Machine-learning estimates, not calculations

Compound; Functional; Remark; Result
LaPt2(100) [Fd-3m]/osmium(10-10) [P6_3/mmc]; ML-estimated r²SCAN+rVV10; -; separation work 3.77 J/m2
titanium disilicide (001) [Fddd]/copper(I) iodide (110) [F-43m]; ML-estimated r²SCAN+rVV10; this method failed a lab check: work of separation; separation work 1.27 J/m2
titanium trialuminide (101) [I4/mmm]/Hf2Te(001) [C2/m]; ML-estimated r²SCAN+rVV10; -; separation work 1.72 J/m2
niobium(110) on an osmium dioxide (110) substrate; ML-estimated r²SCAN+rVV10; this method has passed no lab check, and failed one on pairs that react; ideal work of separation (W_sep) 4.31 J/m2
copper(111) [Fm-3m]/ruthenium dioxide (110) [P4_2/mnm]; ML-estimated r²SCAN+rVV10; -; separation work 1.96 J/m2
germanium dioxide (110) [P4_2/mnm]/calcium selenide (100) [Fm-3m]; ML-estimated r²SCAN+rVV10; -; separation work 0.63 J/m2
copper indium telluride (110) [I-42d]/barium nickelate (10-10) [P6_3/mmc]; ML-estimated r²SCAN+rVV10; -; separation work 0.42 J/m2
Pd5B2(100) [C2/c]/PrMg(110) [Pm-3m]; ML-estimated r²SCAN+rVV10; -; separation work 3.06 J/m2
titanium monosilicide (110) [Pnma]/dysprosium dihydride (110) [Fm-3m]; ML-estimated r²SCAN+rVV10; -; separation work 2.05 J/m2
Im-3m Nb(100) on P4/mmm MnPt(101); ML-estimated r²SCAN+rVV10; -; separation work 3.75 J/m2
tantalum monoboride (111) [Cmcm]/PdCoO2(01-15) [R-3m]; ML-estimated r²SCAN+rVV10; -; separation work 3.98 J/m2
P42/mnm CrO2(101) on Fd-3m YIr2(110); ML-estimated r²SCAN+rVV10; -; separation work 3.23 J/m2
titanium diselenide (0001) [P-3m1]/magnesium metavanadate (001) [C2/m]; ML-estimated r²SCAN+rVV10; this method failed a lab check: work of separation; separation work 0.25 J/m2
PtAl(111) [P2_13]/dirhodium phosphide (111) [Fm-3m]; ML-estimated r²SCAN+rVV10; -; separation work 3.41 J/m2
I-42d AgGaTe2(110) on F-43m ScPdSb(110); ML-estimated r²SCAN+rVV10; -; separation work 1.63 J/m2
lanthanum lutetium oxide (001) [Pnma]/beryllium sulfide (110) [F-43m]; ML-estimated r²SCAN+rVV10; -; separation work 1.66 J/m2
Pd2Ge(10-10) [P-62m]/ruthenium monosilicide (110) [P2_13]; ML-estimated r²SCAN+rVV10; this method failed a lab check: work of separation; separation work 3.48 J/m2
nickel diantimonide (101) [Pnnm]/iron monosilicide (110) [P2_13]; ML-estimated r²SCAN+rVV10; this method failed a lab check: work of separation; separation work 2.12 J/m2
Fd-3m HfMo2(110) on Immm RbO(001); ML-estimated r²SCAN+rVV10; this method failed a lab check: work of separation; separation work 0.44 J/m2
Bi12GeO20(100) [I23]/AgYTe2(001) [P-42_1m]; ML-estimated r²SCAN+rVV10; -; separation work 0.79 J/m2
barium telluride (100) [Fm-3m]/Zr3GeO8(001) [I-42m]; ML-estimated r²SCAN+rVV10; -; separation work 0.81 J/m2
I41/amd Mo2N(001) on P-421m BaSe3(100); ML-estimated r²SCAN+rVV10; this method failed a lab check: work of separation; separation work 2.37 J/m2
Fm-3m ScAs(100) on I41/a BaWO4(001); ML-estimated r²SCAN+rVV10; this method failed a lab check: work of separation; separation work 1.16 J/m2
Nb3Pt(110) [Pm-3n]/strontium metaantimonate (10-11) [P-31m]; ML-estimated r²SCAN+rVV10; this method failed a lab check: work of separation; separation work 3.78 J/m2